Output of a DFT surrogate for known or invented materials:

BaSrAl4Si2O12 [R32] / ML-r²SCAN+U (remark: without LO-TO splitting) / maximum zone-center phonon frequency (no LO-TO splitting) 1063 cm-1
K4Mo2SeSO6 [C2/m] / ML-DFT (r2SCAN) / E_form -1.9 eV/atom
TaFe5 [Cmmm], (201)-oriented surface / ML-DFT (r2SCAN) / work function 4.3 eV
Hf5Ru4Ir [P4/mmm] / ML-DFT (r2SCAN) / average linear thermal expansion coefficient at room temperature 7 10⁻⁶/K
Na2Y(CO3)2(OH) [C2/c], (710)-oriented surface, from the bulk band edges / ML-r²SCAN+rVV10 / valence band maximum below the vacuum level 6.6 eV
SrGaSi [P213] / ML-DFT (r2SCAN) / shear modulus μ 35 GPa
CdMg4Te5 [Cmcm] / ML-r²SCAN+rVV10 / E_form -0.9 eV/atom
TlLa8Ga3N12 [P-1] / ML-DFT (r2SCAN) / shear modulus μ 57 GPa
RbCaGaTe3 [Cmcm] / ML-r²SCAN+rVV10 (remark: without LO-TO splitting) / maximum zone-center phonon frequency (no LO-TO splitting) 238 cm-1
NiAlCr4S8 [F-43m] / ML-hybrid DFT (HSE06) / predicted band gap Eg 1.6 eV
amorphous Zr15Se85 / ML-DFT (r2SCAN) (remark: a learned potential made the glass) / static k value 12
Ag2HgO2 [P4_32_12], neutral O vacancy (V_{O}), O-rich / ML-DFT (r2SCAN) / formation energy 1.3 eV
InRh2Si2 [I4/mmm], (112)-oriented surface / ML-DFT (r2SCAN) / work function 4.7 eV
Y5Sn3/GaAs(110) / ML-DFT (r2SCAN) / γ_int -0.9 J/m²
Al(111)/GeS(100) stack / ML-r²SCAN+rVV10 (remark: this method failed a lab check) / work of separation per unit area 0.6 J/m²
Ti3Pt2CuGaSn2 [Imm2] / ML-DFT (r2SCAN) / E_form -0.7 eV/atom